Compound	Symmetry	System	Functional	Median lifetime of the phonons responsible for heat conduction [ps]
monoclinic Rb$_2$Ca$_9$Ga$_6$Pd$_6$O$_{30}$	No. 4	T = 300 K	ML-r²SCAN	8.8
monoclinic LiAlSSe	No. 4	T = 300 K	ML-r²SCAN	38.4
Sr2SnGeTe4	P2/m	at 300 K	ML-r2SCAN+rVV10	4.7
monoclinic NaLi$_2$BO$_3$	No. 14	T = 300 K	ML-r²SCAN	3.48
monoclinic Na$_3$Sc(BO$_3$)$_2$	No. 14	T = 300 K	ML-r²SCAN	0.95
monoclinic Sr$_2$Pt$_3$O$_8$	No. 12	T = 300 K	ML-r²SCAN	29.1
Cu3NbSe2S2	Cmm2	at 300 K	ML-r²SCAN	34.4
rhombohedral Sr$_2$Zn$_2$SnN$_4$	No. 166	T = 300 K	ML-r²SCAN	7.5
monoclinic Y$_3$Nb$_3$Zn$_6$Sb$_6$P$_4$Ru	No. 4	T = 300 K	ML-r²SCAN	14.3
CdInAlTeSe3	P1	at 300 K	ML-r2SCAN+rVV10	45
tetragonal Nd$_3$MoO$_7$	No. 123	T = 300 K	ML-r2SCAN+U	4.4
tetragonal AcVO$_4$	No. 88	T = 300 K	ML-r²SCAN	10.8
monoclinic ordered Gd$_2$Se$_{0.5}$S$_{2.5}$	No. 12	T = 300 K	ML-r2SCAN+rVV10	14.1
rhombohedral FeSc$_{15}$O$_{24}$	No. 148	T = 300 K	ML-r²SCAN	12.8
monoclinic YGa$_7$Se$_{20}$	No. 8	T = 300 K	ML-r2SCAN+rVV10	13.2
InNiRbCl6	P312	at T = 300 K	ML-r2SCAN+U+rVV10	6.8
monoclinic Sr$_6$SSe$_5$	No. 12	T = 300 K	ML-r2SCAN+rVV10	18.3
K2USnO6	I-43m	at 300 K	ML-r²SCAN	3.65
Ba3ZrAl2SiO10	P-1	at 300 K	ML-r²SCAN	10.6
InAl(BO3)2	R-3	at 300 K	ML-r²SCAN	13.3
trigonal Ag$_2$MnS$_2$	No. 164	T = 300 K	ML-r2SCAN+U	1.40
rhombohedral cadmium diiodide	No. 166	T = 300 K	ML-r2SCAN+rVV10	7.2
monoclinic BaAg(TeO$_3$)$_2$	No. 15	T = 300 K	ML-r²SCAN	6.2
trigonal CoCu$_3$Se$_4$O$_{16}$	No. 162	T = 300 K	ML-r2SCAN+U	4.9
tetragonal YBi$_2$O$_4$I	No. 123	T = 300 K	ML-r²SCAN	11.0
tetragonal NbO(TaO$_4$)	No. 85	T = 300 K	ML-r2SCAN+rVV10	7.1
LaAm3O6	P3	at 300 K	ML-r²SCAN	17.9
monoclinic AlCuAgF$_5$	No. 4	T = 300 K	ML-r²SCAN	1.34
monoclinic InO$_2$	No. 12	T = 300 K	ML-r²SCAN	17.6
Ca4V4Te7Se7	Pc	at 300 K	ML-r²SCAN	4.6
tetragonal Li$_2$AgSiO$_4$	No. 121	T = 300 K	ML-r²SCAN	7.6
monoclinic aluminium arsenite	No. 14	T = 300 K	ML-r2SCAN+rVV10	17.4